Estimates from a network trained on simulations for materials that may not exist (not calculations):

Task: estimate the ML-DFT-r2SCAN result for Cs5ScO4 (Pbca).
Answer: bulk elastic modulus 24.1 GPa

Q: What does ML-DFT-r2SCAN give for the indium phosphide (001)–Ag3Sn interface?
A: The γ_int is 0.62 J m⁻².